Predictions of a model fitted to DFT for materials that may not exist (not calculations):

[ML-r2SCAN+rVV10 with HSE06 band edges] I4/mcm TlInSe2(100) on Pmc21 AlInN2(100) [wurtzite (11-20)]: valence band offset of TlInSe2 with respect to AlInN2 = 0.96 eV
[ML-DFT-r2SCAN] amorphous Si–Ta–O–N (19.4 at.% Si, 12.4 at.% Ta, 64.8 at.% O and 3.4 at.% N) (remark: a learned potential made the glass): estimated E_gap (incl. tail states) = 3.36 eV
[ML-DFT-HSE06] Sr3NbF11 (Fmmm): estimated electronic band gap = 6.08 eV
[ML-r2SCAN+rVV10 with HSE06 band edges] Cu2InGaTe2Se2 (C2, #5), calcium incorporated on the indium sublattice (Ca_In), under the most favorable growth conditions for the defect (remark: further charges may be stable): formation energy with the Fermi level at midgap = 1.12 eV
[ML-HSEsol] Rb2CdSnSe4 (I-42m): static dielectric constant ε0 = 8.4
[ML-DFT-HSE06] phosphorus monoxide (Pmmn, #59), (100) slab, from the bulk band edges: ionisation energy = 5.65 eV
[ML-DFT-r2SCAN] amorphous SiO2/HfO2 with an oxide layer of 50% Ce and 50% Nb (remark: a learned potential made the glass; this method failed a lab check; the HfO2 is largely crystalline): shift in threshold voltage = -0.437 V
[ML-r2SCAN+rVV10 with HSE06 band edges] hexagonal Na3P(0001)/cubic Ge(100) interface: valence band offset of Na3P with respect to Ge = -1.08 eV